ML-r²SCAN gives CoTiTa3O10 [P42nm] (at 300 K) a lattice thermal conductivity in 100 nm grains of 3.45 W/(m K).
ML-r²SCAN gives SnF₄ [C2/c] (at 300 K) a lattice thermal conductivity in 100 nm grains of 2.35 W/(m K).
ML-r2SCAN+rVV10 predicts that Sr₄SiN₄ [P4₂/nmc] (at 300 K) has a lattice thermal conductivity in 100 nm grains of 2.56 W/(m K).
ML-r2SCAN+rVV10 gives CsRbVS₃ [C2/m] (at 300 K) a lattice thermal conductivity in 100 nm grains of 0.66 W/(m K).
ML-r²SCAN gives Ba₅Os₃O₁₅Br [P6₃cm] (at 300 K) a lattice thermal conductivity in 100 nm grains of 0.78 W/(m K).
ML-r2SCAN+rVV10 gives Rb2Ni3Se4 [Fmmm] (at 300 K) a lattice thermal conductivity in 100 nm grains of 1.72 W/(m K).
ML-r2SCAN+rVV10 predicts that defect chalcopyrite ZnIn₂Te₄ (at 300 K) has a lattice thermal conductivity in 100 nm grains of 2.07 W/(m K).
ML-r2SCAN+U predicts that NbO(PO₄) [Cc] (at 300 K) has a lattice thermal conductivity in 100 nm grains of 3.24 W/(m K).